Estimates, from a fitted model

Columns: ML-estimated a-axis lattice constant [ångströms]; ML-estimated highest phonon frequency [wavenumbers]; ML-estimated Debye temperature [kelvin]; ML-estimated formation enthalpy [eV/atom]; ML-estimated bulk modulus [GPa]
cubic Mn2Hg2SeF6 (Fd-3m) 10.2, 451, 217, -1.97, 70
trigonal K2Sn4O9 (P-3c1) 9.8, 789, 395, -1.98, 108
cubic LiB6 (Pm-3m) 4.36, 1159, 1098, -0.24, 154
tetragonal Ca2MgReS6 (I4/m) 9.0, 427, 313, -1.40, 62
tetragonal Ba2CoScAsO3 (P4/nmm) 4.14, 578, 313, -2.52, 80
NaAlSn (P4/nmm) 4.45, 292, 241, -0.22, 31.9
cubic HfGaAu2 (Fm-3m) 6.6, 138, 156, -0.53, 153
rhombohedral Ga3Bi5Br12 (R3c) 10.4, 218, 116, -0.81, 14.9